Estimates, from a fitted model

# ML-estimated lattice constant c [angstroms]; ML-estimated melting point [K]; ML-estimated maximum zone-centre phonon frequency [cm⁻¹]; ML-estimated formation enthalpy [eV/atom]
P4/nmm KCdBi 8.16 802 135 -0.36
P63/mmc Dy17Ca2 7.47 1340 143 -0.03
P4/nmm CsMoOAsO4F 10.36 945 1055 -2.0
P-6m2 LaBi4Rh6 5.03 1475 225 -0.39
P4/mmm BCeIn2Ru2 5.81 1624 531 -0.48
I41/acd GdAsS4 12.36 1188 451 -1.0
P63/m KSrMg2B2O6F 11.78 1569 1372 -3.0
P63/mmc Zr2Al0.06Sn0.94C 15.99 2315 552 -0.9